According to ML-r2SCAN+rVV10, amorphous Si24.3B7.9Al7.1O40.1N20.7 (remark: a learned potential made the glass) has a Young's modulus of 117 GPa. According to ML-HSE06, a bismuth-on-gold antisite in monoclinic Pb3BiAuSeS4 in Cm, No. 8 (remark: further charges may be stable) has a transition level above valence band (0/-1) of 1.18 eV.